1. NbB2(10-11) [P6/mmm]/Cu2HgGeS4(001) [I-42m] stack: ML-r²SCAN+rVV10 (remark: this method failed a lab check) work of separation 1.11 J/m²
2. SrSnO3(001) [Pnma]/HfO2(001) [Pbca] stack: ML-r²SCAN+rVV10 (remark: this method failed a lab check) work of separation 2.82 J/m²
3. Bi2Se3(0001) [R-3m]/TiC(100) [Fm-3m] stack: ML-r²SCAN+rVV10 (remark: this method failed a lab check) work of separation 0.45 J/m²
4. MgV2O6(001) [C2/m]/MgBe2N2(0001) [P-3m1] stack: ML-r²SCAN+rVV10 (remark: this method failed a lab check) work of separation 0.99 J/m²
5. R-3c Zr3O(0001) on Cmc21 WP2(021): ML-r²SCAN+rVV10 (remark: this method failed a lab check) work of separation 4.31 J/m²
6. Fm-3m RbI(110) on F-43m InAs(110): ML-r²SCAN+rVV10 (remark: this method failed a lab check) work of separation 0.32 J/m²
7. Ca3PN(100) [Pm-3m]/ZnGeAs2(100) [I-42d] stack, coincidence cell 2: ML-r²SCAN+rVV10 (remark: this method failed a lab check) work of separation 1.64 J/m²
8. Ru(0001) [P6_3/mmc]/CdSe(10-10) [P6_3mc] stack: ML-r²SCAN+rVV10 (remark: this method failed a lab check) work of separation 1.73 J/m²
9. W2B(101) [I4/mcm]/BaSnO3(100) [Pm-3m] stack: ML-r²SCAN+rVV10 (remark: this method failed a lab check) work of separation 3.03 J/m²
10. Pd3Te2(010) [Cmcm]/LaCuO3(10-14) [R-3c] stack: ML-r²SCAN+rVV10 (remark: this method failed a lab check) work of separation 1.52 J/m²
11. V(100) [Im-3m]/Sr2Si(100) [Pnma] stack: ML-r²SCAN+rVV10 (remark: this method failed a lab check) work of separation 1.48 J/m²
12. Bi2O3(10-1) [P2_1/c]/MgTe(10-10) [P6_3mc] stack: ML-r²SCAN+rVV10 (remark: this method failed a lab check) work of separation 0.68 J/m²
13. BaTe2(101) [I4/mcm]/Ba3As14(010) [P2_1/c] stack: ML-r²SCAN+rVV10 (remark: this method failed a lab check) work of separation 0.54 J/m²
14. HfIr3(111) [Pm-3m]/CuAl2(101) [I4/mcm] stack: ML-r²SCAN+rVV10 (remark: this method failed a lab check) work of separation 4.49 J/m²
15. Ni(100) [Fm-3m]/SrTiO3(100) [Pm-3m] stack, coincidence cell 3: ML-r²SCAN+rVV10 (remark: this method failed a lab check) work of separation 2.10 J/m²
16. Pm-3m ScAl3(100) on Fd-3m LaRu2(111): ML-r²SCAN+rVV10 (remark: this method failed a lab check) work of separation 2.91 J/m²
17. NiAl(110) [Pm-3m]/Te(10-10) [P3_121] stack: ML-r²SCAN+rVV10 (remark: this method failed a lab check) work of separation 1.27 J/m²
18. Mo2C(101) [Pbcn]/GaAs(110) [F-43m] stack: ML-r²SCAN+rVV10 (remark: this method failed a lab check) work of separation 2.45 J/m²
19. RbSmO2(10-14) [R-3m]/LaRhO3(100) [Pnma] stack: ML-r²SCAN+rVV10 (remark: this method failed a lab check) work of separation 1.13 J/m²
20. ScPtSb(110) [F-43m]/CdTe(110) [F-43m] stack: ML-r²SCAN+rVV10 (remark: this method failed a lab check) work of separation 1.39 J/m²
21. Co2FeAl(100) [Fm-3m]/Pd2Si(10-10) [P-62m] stack: ML-r²SCAN+rVV10 (remark: this method failed a lab check) work of separation 4.24 J/m²
22. ZnIn2Te4(100) [I-4]/GaSb(110) [F-43m] stack: ML-r²SCAN+rVV10 (remark: this method failed a lab check) work of separation 0.51 J/m²
23. Cu2ZnGeTe4(001) [I-4]/Sb2AsS2(20-1) [C2/m] stack: ML-r²SCAN+rVV10 (remark: this method failed a lab check) work of separation 0.48 J/m²
24. ZrN(100) [Fm-3m]/Bi(01-12) [R-3m] stack, coincidence cell 4: ML-r²SCAN+rVV10 (remark: this method failed a lab check) work of separation 1.15 J/m²
25. SrZrO3(100) [Pm-3m]/Al5C3N(0001) [P6_3/mmc] stack: ML-r²SCAN+rVV10 (remark: this method failed a lab check) work of separation 1.68 J/m²
26. R-3c Al2O3(11-23) on Pm-3m ScF3(110), fit 2: ML-r²SCAN+rVV10 (remark: this method failed a lab check) work of separation 1.69 J/m²
27. ZnSb2O6(101) [P4_2/mnm]/RbLuO2(10-14) [R-3m] stack: ML-r²SCAN+rVV10 (remark: this method failed a lab check) work of separation 1.29 J/m²
28. CoGa3(111) [P4_2/mnm]/Rb2Se(111) [Fm-3m] stack: ML-r²SCAN+rVV10 (remark: this method failed a lab check) work of separation 0.57 J/m²
29. HfSiS(001) [P4/nmm]/Mo2N(100) [I4_1/amd] stack, coincidence cell 2: ML-r²SCAN+rVV10 (remark: this method failed a lab check) work of separation 1.54 J/m²
30. Hf2S(10-10) [P6_3/mmc]/Gd3NbO7(111) [Cmcm] stack, coincidence cell 2: ML-r²SCAN+rVV10 (remark: this method failed a lab check) work of separation 2.00 J/m²
31. I-42d AgInTe2(001) on Fm-3m BaF2(111): ML-r²SCAN+rVV10 (remark: this method failed a lab check) work of separation 0.23 J/m²
32. Ba2TiO4(10-1) [P2_1/c]/ScPd3(111) [Pm-3m] stack: ML-r²SCAN+rVV10 (remark: this method failed a lab check) work of separation 1.60 J/m²